Li<sub>5</sub>Se<sub>4</sub> (I4/m, tetragonal); ML-DFT (r2SCAN); vibrational Helmholtz free energy at 600 K: -136 meV atom⁻¹
FeSi<sub>6</sub>N<sub>8</sub> (Imm2, orthorhombic); ML-DFT (r2SCAN); vibrational Helmholtz free energy at 600 K: 43 meV atom⁻¹
Al<sub>2</sub>GaP<sub>6</sub>S<sub>18</sub> (R3, rhombohedral); ML-r2SCAN+rVV10; vibrational Helmholtz free energy at 600 K: -96 meV atom⁻¹
Ca<sub>2</sub>Co(PO<sub>4</sub>)<sub>2</sub> (P-1, triclinic); ML-r2SCAN+U; vibrational Helmholtz free energy at 600 K: -19 meV atom⁻¹
Ti<sub>2</sub>FeNiAs<sub>2</sub> (R3m, rhombohedral); ML-DFT (r2SCAN); vibrational Helmholtz free energy at 600 K: -97 meV atom⁻¹
YKW<sub>2</sub>O<sub>8</sub> (C2/m, monoclinic); ML-DFT (r2SCAN); vibrational Helmholtz free energy at 600 K: -54 meV atom⁻¹
SrAgF6 (P-1); ML-DFT (r2SCAN); vibrational Helmholtz free energy at 600 K: -109 meV atom⁻¹
Mg<sub>4</sub>Sn<sub>2</sub>Pb<sub>3</sub>F<sub>18</sub> (P31c, trigonal); ML-DFT (r2SCAN); vibrational Helmholtz free energy at 600 K: -115 meV atom⁻¹
BeCN2 (Pbcm); ML-DFT (r2SCAN); vibrational Helmholtz free energy at 600 K: 74 meV atom⁻¹
P<sub>2</sub>TeS<sub>4</sub> (I4/m, tetragonal); ML-r2SCAN+rVV10; vibrational Helmholtz free energy at 600 K: -121 meV atom⁻¹
Ti<sub>3</sub>Mn<sub>2</sub>V<sub>3</sub>NiAs<sub>3</sub>O<sub>24</sub> (R3, rhombohedral); ML-r2SCAN+U; vibrational Helmholtz free energy at 600 K: -29 meV atom⁻¹
ScSnTaO6 (P42nm); ML-DFT (r2SCAN); vibrational Helmholtz free energy at 600 K: -35 meV atom⁻¹
Ba<sub>4</sub>SmTmSb<sub>2</sub>O<sub>12</sub> (Fm-3m, cubic); ML-DFT (r2SCAN); vibrational Helmholtz free energy at 600 K: -91 meV atom⁻¹
CuMgPu<sub>2</sub>O<sub>8</sub> (Cmmm, orthorhombic); ML-r2SCAN+U; vibrational Helmholtz free energy at 600 K: -60 meV atom⁻¹
AmVO4 (I41/amd); ML-DFT (r2SCAN); vibrational Helmholtz free energy at 600 K: -59 meV atom⁻¹
InAsSe<sub>3</sub>S (P1, triclinic); ML-r2SCAN+rVV10; vibrational Helmholtz free energy at 600 K: -185 meV atom⁻¹